Surrogate-model predictions

ML-predicted HSE06 gives a complex of a Si_Ga substitution and a V_N vacancy in wurtzite GaN a binding energy (attraction positive) for Si_Ga(+1) + v_N(-1) → Si_Ga–v_N(0) of 0.29 eV.